Approximate values from a learned model for possibly hypothetical materials (not first-principles results)

With ML-HSE06 on a learned potential's paths, we obtain for F migration by the vacancy mechanism in BaF2 (P42/mnm) (charge: -1, path: the easiest) a migration energy of 0.18 eV.